Properties predicted by machine learning (not calculations)

When ScFeF2 (Pnma) is calculated with ML-r2SCAN, the stiffness coefficient c11 is 103 GPa.
When Ru6Ti6ZrHf7 (P-62m) is calculated with ML-r2SCAN, the stiffness coefficient c11 is 264 GPa.
We ran ML-r2SCAN on Cs2Zn4Fe3Sb2Rh (P6_3/mmc) and found that its stiffness coefficient c11 is 100 GPa.
When Sn2RhCa2 (C2/m) is calculated with ML-r2SCAN, the stiffness coefficient c11 is 88 GPa.